Surrogate-model predictions for materials that may not exist

[ML-r2SCAN+rVV10] Cs8BaNi5Se10 (space group Cm): G = 9.8 GPa
[ML-r2SCAN+U] Be2Fe2O5 (space group Pbam): effective hole mass = 2.88 m₀
[ML-HSE06] C12H11SeO3 (space group P-1): predicted energy gap = 3.31 eV
[ML-r2SCAN+rVV10 with HSE06 band edges] Cmcm ZrSi2(021)/F-43m InP(110) interface (remark: this method failed a lab check): barrier height ΦBn = 0.16 eV